Machine-learning estimates, not calculations

When tin diffusing interstitially in orthorhombic YF3 (2+ charge state) is calculated with surrogate HSE06, the migration barrier is 1.48 eV.
We ran ML-HSE06 on the silver–scandium complex (AgC–ScC) in 4H-SiC (remark: shallow levels aren't counted) and found that its triple acceptor level (2−/3−) above E_v is 2.81 eV.
When Ba on Si's site next to Ti on Si's site in β-Si3N4 (space group P63/m) is calculated with ML-predicted HSE06, the pairing energy (positive = bound) for Ba_Si[2+] + Ti_Si[0] -> (Ba_Si-Ti_Si)[2+] is 0.57 eV.
When the germanium–lutetium complex (GeSi–LuSi) in zircon-type HfSiO4 is calculated with ML-predicted HSE06, the pairing energy (positive = bound) for Ge_Si[1−] + Lu_Si[1−] -> (Ge_Si-Lu_Si)[2−] is -0.19 eV.
When the fluorine–selenium complex (FO–SeO) in m-HfO2 is calculated with ML-predicted HSE06 (remark: shallow levels aren't counted), the transition level (7+/5+) below E_c is 5.15 eV.
We ran ML-estimated HSE06 on the carbon–beryllium complex (C_Ti–Be_i) in rutile (TiO2) (remark: shallow levels aren't counted) and found that its donor level (1+/0) above E_v is 2.83 eV.
We ran estimated HSE06 on the cobalt–magnesium complex (CoGe–MgGe) in zinc-blende Si0.5Ge0.5 (space group F-43m) (modeled as an ordered alloy) (remark: shallow levels aren't counted) and found that its acceptor level (0/1−) above E_v is 0.2 eV.
We ran estimated HSE06 on the aluminum–potassium complex (Al_Zr–K_i) in m-ZrO2 and found that its pairing energy (positive = bound) for Al_Zr[0] + K_i[1+] -> (Al_Zr-K_i)[1+] is 0.74 eV.
When the cadmium–sodium complex (CdB–NaB) in h-BN (space group P6_3/mmc) is calculated with ML-HSE06 (remark: shallow levels aren't counted), the donor level (1+/0) above E_v is 0.92 eV.
When a vacancy of P next to interstitial C in zinc-blende InP (space group F-43m) is calculated with ML-estimated HSE06 (remark: shallow levels aren't counted), the double donor level (2+/1+) above E_v is 0.23 eV.
When the hafnium–iron complex (Hf_Al–Fe_i) in theta-Al2O3 (space group C2/m) is calculated with estimated HSE06, the pairing energy (positive = bound) for Hf_Al[1+] + Fe_i[0] -> (Hf_Al-Fe_i)[1+] is 0.54 eV.
We ran ML-estimated HSE06 on Nb on Al's site next to Ni on Al's site in rhombohedral LaAlO3 (space group R-3c) (remark: shallow levels aren't counted) and found that its triple donor level (3+/2+) above E_v is 0.71 eV.
When the antimony–potassium complex (Sb_Ge–K_i) in tetragonal GeO2 is calculated with ML-estimated HSE06, the pairing energy (positive = bound) for Sb_Ge[1+] + K_i[1+] + 2 e⁻ -> (Sb_Ge-K_i)[0] is -0.24 eV.
We ran surrogate HSE06 on the barium–carbon complex (BaGa–CO) in beta-Ga2O3 (space group C2/m) (remark: shallow levels aren't counted) and found that its transition level (3+/1+) above E_v is 2.58 eV.
We ran ML-predicted r2SCAN on tin diffusing interstitially in rhombohedral LiTaO3 (2+ charge state) and found that its migration barrier is 1.69 eV.
We ran estimated r2SCAN on vacancy-assisted diffusion of substitutional niobium on boron sites in zinc-blende BAs (1- charge state) and found that its migration barrier is 3.76 eV.
When the vacancy–hydrogen complex (V_O–H_i) in ceria (CeO2) (space group Fm-3m) is calculated with ML-HSE06 (remark: shallow levels aren't counted), the transition level (3+/1+) above E_v is 2.19 eV.
When the hydrogen–sodium complex (H_i–Na_i) in wurtzite GaN is calculated with ML-estimated HSE06, the pairing energy (positive = bound) for Fermi energy at mid-gap is -0.22 eV.
We ran ML-r2SCAN on Hf migration by the interstitial mechanism in GaAs (space group F-43m) (zinc-blende, charge +2) and found that its migration barrier is 1.74 eV.
When the indium–sulfur complex (InMo–SMo) in molybdenite (MoS2) (space group P6_3/mmc) is calculated with ML-HSE06, the pairing energy (positive = bound) for neutral defects is 0.4 eV.
When the boron–sodium complex (B_Al–Na_i) in 2H-AlN is calculated with ML-HSE06 (remark: shallow levels aren't counted), the double donor level (2+/1+) above E_v is 0.12 eV.
When gallium diffusing interstitially in bulk 2H-WS2 (1+ charge state) is calculated with estimated r2SCAN, the migration barrier is 1.39 eV.
We ran ML-estimated HSE06 on the vacancy–nickel complex (V_Mg–Ni_i) in periclase (MgO) and found that its pairing energy (positive = bound) for V_Mg[2−] + Ni_i[0] -> (V_Mg-Ni_i)[2−] is 1.01 eV.
When the titanium–cobalt complex (Ti_Hf–Co_i) in ordered Hf0.5Zr0.5O2 (space group Pc) (modeled as an ordered alloy) is calculated with estimated HSE06 (remark: shallow levels aren't counted), the transition level (4+/3+) below E_c is 4.79 eV.
When an interstitial sodium atom adjacent to an interstitial vanadium atom in quartz (SiO2) (space group P3_221) is calculated with ML-predicted HSE06 (remark: shallow levels aren't counted), the acceptor level (0/1−) above E_v is 7.59 eV.
When a silver atom occupying a lanthanum lattice site adjacent to an interstitial vanadium atom in A-type La2O3 is calculated with ML-HSE06 (remark: shallow levels aren't counted), the double acceptor level (1−/2−) above E_v is 4.46 eV.
We ran ML-estimated r2SCAN on vacancy-assisted diffusion of substitutional indium on nickel sites in orthorhombic NiSi and found that its migration barrier is 2.45 eV.